Machine-learning estimates, not calculations

| Crystal | Symmetry | System | Functional | Result |
|---|---|---|---|---|
| HfZrO$_{4}$ (HZO) | Pc | defect pair of yttrium on the hafnium site and arsenic on the zirconium site, long-range-ordered alloy | estimated HSE06 | binding energy (positive means attraction) for As$_\text{Zr}^{+1}$ + Y$_\text{Hf}^{-1}$ ⇌ (As$_\text{Zr}$-Y$_\text{Hf}$)$^{0}$ 0.42 eV |
| 3C-silicon carbide | F-43m | defect pair of nitrogen on the silicon site and gold on the silicon site | ML-HSE06 | binding energy (positive means attraction) for Au$_\text{Si}^{-1}$ + N$_\text{Si}^{+1}$ ⇌ (Au$_\text{Si}$-N$_\text{Si}$)$^{0}$ 1.16 eV |
| bixbyite indium sesquioxide | - | defect pair of scandium on the indium site and lutetium on the indium site | surrogate HSE06 | binding energy (positive means attraction) for neutral defects 0.04 eV |
| beta-silicon nitride | P6$_{3}$/m | defect pair of carbon on the silicon site and carbon on the silicon site | surrogate HSE06 | binding energy (positive means attraction) for neutral defects 0.48 eV |
| zinc-blende indium(III) phosphide | - | defect pair of carbon on the indium site and boron on the indium site | surrogate HSE06 | binding energy (positive means attraction) for neutral defects 0.1 eV |
| diamond cubic silicon | Fd-3m | defect pair of a carbon interstitial defect and substitutional silver | estimated HSE06 | binding energy (positive means attraction) for Ag$_\text{Si}^{-1}$ + C$_\text{i}^{0}$ ⇌ (Ag$_\text{Si}$-C$_\text{i}$)$^{-1}$ 1.6 eV |
| cubic gallium(III) arsenide | - | defect pair of a fluorine interstitial defect and indium on the gallium site | ML-estimated HSE06 | binding energy (positive means attraction) for In$_\text{Ga}^{0}$ + F$_\text{i}^{+1}$ ⇌ (In$_\text{Ga}$-F$_\text{i}$)$^{+1}$ -0.07 eV |
| wurtzite beryllia | P6$_{3}$mc | defect pair of a fluorine interstitial defect and tantalum on the beryllium site | ML-HSE06 | binding energy (positive means attraction) for Ta$_\text{Be}^{+3}$ + F$_\text{i}^{-1}$ ⇌ (Ta$_\text{Be}$-F$_\text{i}$)$^{+2}$ 2.95 eV |
| cubic calcium fluoride | - | defect pair of a nitrogen interstitial defect and sulfur on the fluorine site | ML-predicted HSE06 | binding energy (positive means attraction) for neutral defects 1.99 eV |
| monoclinic zirconium oxide | P2$_{1}$/c | defect pair of phosphorus on the zirconium site and nitrogen on the oxygen site | ML-HSE06 | binding energy (positive means attraction) for N$_\text{O}^{+3}$ + P$_\text{Zr}^{+1}$ ⇌ (N$_\text{O}$-P$_\text{Zr}$)$^{+4}$ 1.78 eV |
| wurtzite ZnO | P63mc | interstitial Co next to interstitial Zn | surrogate HSE06 | binding energy (positive means attraction) for Co$_\text{i}^{+1}$ + Zn$_\text{i}^{+2}$ + 2 e⁻ ⇌ (Co$_\text{i}$-Zn$_\text{i}$)$^{+1}$ -0.32 eV |
| corundum (aluminium oxide) | - | defect pair of a carbon interstitial defect and copper on the aluminum site | estimated HSE06 | binding energy (positive means attraction) for Cu$_\text{Al}^{-2}$ + C$_\text{i}^{0}$ ⇌ (Cu$_\text{Al}$-C$_\text{i}$)$^{-2}$ 1.01 eV |